Estimates for ideal, clean interfaces

ML-estimated r2SCAN+rVV10 run on I-4 Ni3P(101) on Im-3m Mo(110) finished: work of separation = 4.5 J/m²
ML-estimated r2SCAN+rVV10 run on tetragonal MoB(001)/orthorhombic Na2PtO2(010) interface (remark: this method failed a lab check: work of separation) finished: work of separation = 1.5 J/m²